Calculated results with some random noise added

Q: What does approximate HSE give for Al on Hf's site next to La on Zr's site in HfZrO4 [Pc] (an ordered alloy) (remark: Al_Hf–La_Zr can rearrange into a lower defect)?
A: The binding energy (positive if they attract) (Fermi level at the conduction band's bottom) is 0.51 eV.